Surrogate-model predictions

hexagonal BN(0001)/RbTmO2(0001) interface by ML-predicted r2SCAN+rVV10 => work of separation 0.21 J/m²
NaF(110)–Al3Sc(111) interface by ML-predicted r2SCAN+rVV10 (remark: this method failed a lab check: a work of adhesion's change between two substrates) => work of separation 0.66 J/m²
FePd(101)/CaPtO3(001) interface by ML-predicted r2SCAN+rVV10 (remark: this method failed a lab check: work of separation) => work of separation 1.74 J/m²
Ni2Si(001)/NiGe(001) interface by ML-predicted r2SCAN+rVV10 => work of separation 3.3 J/m²
YCo5(10-10)/Pt(100) interface by ML-predicted r2SCAN+rVV10 => work of separation 4.38 J/m²
Pd3Sn(110)/AlInAs2(112) [zincblende (110)] interface by ML-predicted r2SCAN+rVV10 (remark: this method failed a lab check: work of separation) => work of separation 2.29 J/m²
Pnma ZrGe(001) on Fm-3m YH2(111) by ML-predicted r2SCAN+rVV10 => work of separation 1.58 J/m²
PtGe2(010)/MnPt(001) interface by ML-predicted r2SCAN+rVV10 => work of separation 3.3 J/m²
P4/mmm PdHg(110) on Fm-3m K2Te(111) by ML-predicted r2SCAN+rVV10 (remark: this method failed a lab check: work of separation) => work of separation 0.4 J/m²
P-31c Ti6O(0001) on R-3m PtCoO2(0001) by ML-predicted r2SCAN+rVV10 => work of separation 8.52 J/m²
V(110) on NiSi2(111) (fluorite structure) by ML-predicted r2SCAN+rVV10 (remark: this method has passed no lab check, and failed one on pairs that react) => work of separation 4.03 J/m²
NiGe(101)/NiTe2(0001) interface by ML-predicted r2SCAN+rVV10 => work of separation 1.48 J/m²